The ML-estimated optical refractive index of LaCu0.4Te1.7Ni0.3 is 3.5 at ambient temperature.

The ML-estimated optical refractive index of K2Ni2W3O12 is 1.9 at ambient temperature.

The ML-estimated optical refractive index of CaGe2B2O8 is 1.8 at ambient temperature.